Estimated by a model fitted to DFT

* 4H-SiC, Te on the C sublattice and F at a site normally held by C on neighbouring sites: ML-predicted HSE06 binding energy associated with F_C(+1) + Te_C(0) → F_C–Te_C(+1) 1.63 eV
* α-Al2O3, Ta on Al's site next to interstitial Be: estimated HSE06 binding energy (positive if they attract) (Ta_Al(-1) + Be_i(0) → Ta_Al–Be_i(-1)) 1.88 eV
* polar orthorhombic HfO2, Co at an interstitial site paired with a single O vacancy at nearest-neighbour distance: ML-HSE06 binding energy (positive if they attract) (v_O(-1) + Co_i(-1) → v_O–Co_i(-2)) 1.27 eV
* wurtzite GaN, As_Ga-Be_i pair: ML-estimated HSE06 binding energy of the 0 complex 1.45 eV